Calculated results with some random noise added

zinc-blende GaP, complex of a silicon atom occupying a gallium site and a V_Ga vacancy by approximate HSE06 (remark: Si_Ga–v_Ga can rearrange into a lower defect; v_Ga can rearrange into a lower defect) → binding energy for Si_Ga(+1) + v_Ga(-3) → Si_Ga–v_Ga(-2) 0.77 eV
monoclinic HfO2, C at a site normally held by O in the first coordination shell of S at a site normally held by O by approximate HSE06 (remark: C_O–S_O(+6) may not be converged; C_O–S_O(+4) may not be converged; a level of C_O–S_O may be missing) → +6/+4 ionization level above the VBM 2.2 eV
zinc-blende GaAs, one B atom in place of a host Ga atom with the Li_i defect as its nearest neighbour by approximate HSE06 → binding energy for all-neutral constituents -0.17 eV
wurtzite GaN, As_N-P_N complex by approximate HSE06 → binding energy for As_N(+1) + P_N(+1) → As_N–P_N(+2) 1.33 eV
monoclinic Ga2O3, Zn-on-Ga substitution next to the Zn_Ga substitutional defect by approximate HSE06 (remark: the host may rearrange around Zn_Ga–Zn_Ga(+1)) → complex binding energy with E_F at the host's own trapped hole's level 1 eV
C [Fd-3m], single S atom replacing C and an interstitial C atom side by side by approximate HSE06 → position of the +2/+1 level above the VBM 0.31 eV
InP [F-43m], Be_i [+2], zinc-blende by approximate r2SCAN → migration barrier (in all three dimensions) 1.11 eV
α-quartz SiO2, single Al atom replacing Si as a nearest neighbour of a single K interstitial by approximate HSE06 (remark: the host may rearrange around Al_Si–K_i(-2); some electrons of Al_Si–K_i(-2) may be the host's own; the host may rearrange around K_i(-1)) → defect-pair binding energy for Al_Si(-1) + K_i(-1) → Al_Si–K_i(-2) -0.21 eV
bulk hexagonal BN, substitutional oxygen on the nitrogen sublattice beside a Mg_B substitution by approximate HSE06 → binding energy for E_F pinned at mid-gap 3.4 eV
2H-MoS2 [P63/mmc], Se on S's site next to a vacancy of S by approximate HSE06 (remark: Se_S–v_S(-1) has its parts in two layers) → binding energy for Se_S(0) + v_S(-1) → Se_S–v_S(-1) -0.08 eV
hexagonal GeO2, P at a Ge site by approximate HSE06 (remark: the host may rearrange around P_Ge(-1)) → +1/-1 ionization level above the VBM 5.43 eV
CaF2, +1 state of interstitial N atoms, fluorite-type, unpaired electrons: 2 by approximate r2SCAN → diffusion barrier (in all three dimensions) 0.74 eV
θ-Al2O3 [C2/m], Si_Al-H_i complex by approximate HSE06 → complex binding energy with E_F at mid-gap -0.64 eV
Hf0.5Zr0.5O2 in hafnia's polar orthorhombic form, with Hf and Zr in alternate (001) planes, complex of substitutional W on the Hf sublattice and a missing Zr atom by approximate HSE06 (remark: v_Zr can rearrange into a lower defect; a level of W_Hf–v_Zr may be missing) → pair binding energy (W_Hf(+2) + v_Zr(-4) → W_Hf–v_Zr(-2)) 1.44 eV
zircon-type HfSiO4, Si vacancy in the first coordination shell of interstitial H by approximate HSE06 (remark: v_Si(-4) may not be converged; v_Si can rearrange into a lower defect) → binding energy (positive if they attract) (Fermi level at the conduction band's bottom) -1.18 eV
wurtzite ZnO, complex of Ga at a site normally held by Zn and a single Cl atom replacing O at nearest-neighbour separation by approximate HSE06 → complex binding energy with E_F at the conduction band's bottom -0.84 eV
β-Si3N4, magnesium at a silicon site paired with magnesium substituting for silicon by approximate HSE06 → -2/-3 level below the conduction band minimum 3.49 eV
bcc W, Ru on W moving with a neighbouring V_W by approximate r2SCAN → migration barrier (in all three dimensions) 2.07 eV
germanium, Ge vacancy next to a vacant Ge site by approximate HSE06 → binding energy of the -3 complex 1.5 eV
anatase TiO2 [I41/amd], substitutional Al on the Ti site as a nearest neighbour of Nb on the Ti sublattice by approximate HSE06 (remark: the host may rearrange around Al_Ti–Nb_Ti(+2)) → +2/+1 level below the conduction band minimum 2.95 eV
rhombohedral LaAlO3, complex of the N_O substitutional defect and N at a site normally held by O at nearest-neighbour separation by approximate HSE06 → neutral complex dissociation energy 1.45 eV
wurtzite AlN, S_N-Zr_Al pair by approximate HSE06 → binding energy (attraction positive) for S_N(+1) + Zr_Al(-1) → S_N–Zr_Al(0) 0.86 eV
B1 MgO, B_Mg-Li_Mg complex by approximate HSE06 → charge-conserving binding energy for B_Mg(0) + Li_Mg(-1) → B_Mg–Li_Mg(-1) 0.46 eV
rutile SnO2, N_O-Zn_Sn complex by approximate HSE06 → ε(+2/0) − E_V 2.16 eV
bixbyite Sc2O3, vacant O site adjacent to Zr at a site normally held by Sc by approximate HSE06 → +2/+1 thermodynamic level (from VBM) 3.81 eV
4H-SiC, migration of the vanadium interstitial, net charge 0, unpaired electrons: 1 by approximate HSE06 hybrid DFT (remark: The lowest form's or the saddle's largest moves, in the smaller cell and then in HSE06, add up to over 0.8 Å, so HSE06's value is less sure) → migration barrier (within the (0 0 1) plane) 2.93 eV
cubic BAs [F-43m], H interstitial directly beside substitutional C on the As site by approximate HSE06 → binding energy (Fermi level at the valence band's top) 2.18 eV
monoclinic ZrO2, Sr on Zr's site by approximate HSE06 (remark: the host may rearrange around Sr_Zr(0)) → 0/-2 level relative to the VBM 1.39 eV
AlAs, -4 state of Zn_Al bound to a nearest-neighbour Al vacancy, zinc-blende by approximate r2SCAN (remark: The guest and the vacancy have formal charges of one sign, so they may repel, and be kept together only by the definition) → energy barrier for diffusion (excluding formation) (in all three dimensions) 1.73 eV
bixbyite Y2O3, O_i-O_i pair by approximate HSE06 (remark: O_i–O_i(-4) is lower with its parts further apart) → binding energy (positive if they attract) (O_i(-2) + O_i(-2) → O_i–O_i(-4)) -1.4 eV
tungstenite (WS2) [P63/mmc], C-on-S substitution immediately neighbouring the C-on-S substitution by approximate HSE06 → position of the -1/-2 level above the VBM 0.54 eV
bixbyite In2O3, one Mg atom in place of a host In atom with Zn at a site normally held by In as its nearest neighbour by approximate HSE06 → binding energy of the -2 complex -0.08 eV